# ML estimates for real and hypothetical materials (not calculations)

Task: estimate the ML-HSE06 + SOC result for the CdS1−xTex (x = 0.625)–HgxMg1−xTe (x = 0.5625) heterointerface on a (001) CdTe substrate (remark: this method failed a lab check).
Answer: electron barrier from the first layer into the second 0.0 eV

Task: estimate the ML-HSE06 + SOC result for the AlxGa1−xAs (x = 0.1875)–Al0.375Ga0.625As0.75Sb0.25 heterointerface on a (001) In0.125Ga0.875As substrate (remark: this method failed a lab check).
Answer: electron barrier from the first layer into the second 0.3 eV

Task: estimate the ML-HSE06 + SOC result for the In0.1875Al0.125Ga0.6875As–Cd0.375Mg0.625S0.75Se0.25 heterointerface on a (001) AlAs0.125P0.875 substrate (remark: this method failed a lab check).
Answer: electron barrier from the first layer into the second -0.1 eV

Task: estimate the ML-HSE06 + SOC result for In0.4375Ga0.5625As/AlP0.4375Sb0.5625 on InP(001) (remark: this method failed a lab check).
Answer: electron barrier from the first layer into the second 0.7 eV

Task: estimate the ML-HSE06 + SOC result for the In0.3125Ga0.6875As0.3125Sb0.6875–In0.875Al0.125As0.875P0.125 heterointerface on a (001) GaSb substrate (remark: this method failed a lab check).
Answer: electron barrier from the first layer into the second -0.3 eV

Task: estimate the ML-HSE06 + SOC result for the In0.5Ga0.5As0.0625Sb0.9375–InxGa1−xSb (x = 0.625) heterointerface on a (001) InP substrate (remark: this method failed a lab check).
Answer: electron barrier from the first layer into the second -0.1 eV

Task: estimate the ML-HSE06 + SOC result for the Si1−xGex (x = 0.125)–Ge heterointerface on a (110) Ge substrate (remark: this method failed a lab check).
Answer: electron barrier from the first layer into the second 0.4 eV

Q: What does ML-HSE06 + SOC give for the Ge1−xSnx (x = 0.0625)–Si1−xGex (x = 0.6875) heterointerface on a (110) Ge substrate (remark: this method failed a lab check)?
A: The electron barrier from the first layer into the second is 0.0 eV.